Rough figures, taken from calculations and perturbed at random

approximate r2SCAN meta-GGA predicts that germanium interstitial migration in fluorite-type calcium fluoride (Fm$\bar{3}$m) (q = 0) has a migration barrier in all three dimensions of 1.2 eV.

approximate HSE06 hybrid DFT predicts that the $\mathrm{La_{Hf}}$–$\mathrm{C_{O}}$ pair in baddeleyite-type hafnium oxide has a pairing energy for ($\mathrm{C_{O}}$-$\mathrm{La_{Hf}}$)$^{-}$ from $\mathrm{C_{O}}^{0}$ + $\mathrm{La_{Hf}}^{-}$ (energy released on pairing) of 0.68 eV.

approximate HSE06 hybrid DFT gives Sn on Si's site next to Sn on Si's site in alpha-quartz SiO2 (P3221) a (0/-) acceptor level above the valence band of 5.41 eV.

approximate HSE06 hybrid DFT predicts that the $\mathrm{V_{O}}$–$\mathrm{Zr_{Ga}}$ pair in beta-gallium oxide has a pairing energy for ($\mathrm{Zr_{Ga}}$-$\mathrm{V_{O}}$)$^{0}$ from $\mathrm{Zr_{Ga}}^{+}$ + $\mathrm{V_{O}}^{0}$ + e⁻ (energy released on pairing) of -0.02 eV.

approximate HSE06 hybrid DFT gives $\mathrm{F_{i}}$ in 4H-silicon carbide a (+/-) transition level below the conduction band of 2.84 eV.

approximate HSE06 hybrid DFT gives the $\mathrm{P_{Ge}}$–$\mathrm{F_{O}}$ pair in α-quartz germanium dioxide (P3$_1$21) (remark: F_O–P_Ge(0) has rearranged away from the named sites) a pairing energy for ($\mathrm{F_{O}}$-$\mathrm{P_{Ge}}$)$^{0}$ from $\mathrm{F_{O}}^{-}$ + $\mathrm{P_{Ge}}^{+}$ (energy released on pairing) of 0.61 eV.

approximate HSE06 hybrid DFT gives S on C's site next to Si on C's site in C (Fd-3m) a (0/-) acceptor level above the valence band of 4.63 eV.

approximate HSE06 hybrid DFT predicts that the $\mathrm{O_{i}}$–$\mathrm{Al_{Zn}}$ pair in IGZO (P2/m) (an ordered alloy) has a pairing energy for Fermi energy at mid-gap (energy released on pairing) of -0.25 eV.